{"compound": "crystalline Ta3Al in contact with amorphous ZrO2, with 2 interfacial O atoms per nm²", "method": "ML-r2SCAN", "remark": "a learned potential made the glass; this method failed a lab check", "EWF [eV]": 3.74}